Estimates from a network trained on simulations (not calculations).

formula, symmetry, theory, static permittivity
RaCdMgSi2O7, #187, ML-r2SCAN meta-GGA, 10